Machine-learning estimates, not calculations

cubic BN, F_i defect and H at an interstitial site side by side
functional: estimated HSE06
binding energy of the -2 complex: -0.1 eV

m-HfO2, Ti_Hf-Na_i complex
functional: estimated HSE06
binding energy of the complex formed via Ti_Hf(-2) + Na_i(+1) → Ti_Hf–Na_i(-1): 1.12 eV

cubic In2O3, Si_O substitution paired with a Ti atom occupying an In site
functional: ML-HSE06
remark: shallow levels aren't counted
(+3/+1) level measured from the valence band maximum: 1.89 eV

ZrO2 (P42/nmc), interstitial Fe atoms, q = +2, tetragonal
functional: ML-estimated r2SCAN
long-range migration barrier: 2.31 eV

CdTe, +1 state of N on Te moving with a neighbouring V_Te, zinc-blende
functional: ML-predicted HSE06
rate-limiting migration barrier: 1.52 eV

Ge (Fd-3m), Fe on interstitial sites with charge +2, diamond-cubic
functional: estimated r2SCAN
migration enthalpy: 0.43 eV

Y3Al5O12 (Ia-3d), Mo in interstitial configuration [+3], garnet
functional: ML-predicted r2SCAN
migration barrier: 1.37 eV

wurtzite GaN, Li replacing a Ga atom next to interstitial C
functional: surrogate HSE06
fixed-charge binding energy for Li_Ga(-1) + C_i(+2) → Li_Ga–C_i(+1): 3.43 eV

Hf0.5Zr0.5O2 in hafnia's polar orthorhombic form, with Hf and Zr in alternate (001) planes, As in place of one Zr atom next to a missing O atom
functional: surrogate HSE06
energy released by the reaction As_Zr(-1) + v_O(0) → As_Zr–v_O(-1): 1.43 eV

diamond cubic Si (Fd-3m), Zn on Si's site next to interstitial vanadium (V, which isn't a vacancy)
functional: estimated HSE
E_bind for neutral defects (energy released on pairing): 2.62 eV

fluorite CeO2, extra, interstitial Ni atom beside P in place of one O atom
functional: ML-HSE06
energy gain upon P_O(+5) + Ni_i(+3) → P_O–Ni_i(+8): -1.36 eV

zinc-blende InP, substitutional Ca on the In site with a single Cl atom replacing P as its nearest neighbour
functional: ML-estimated HSE06
energy released by the reaction Ca_In(-1) + Cl_P(+2) → Ca_In–Cl_P(+1): 1.13 eV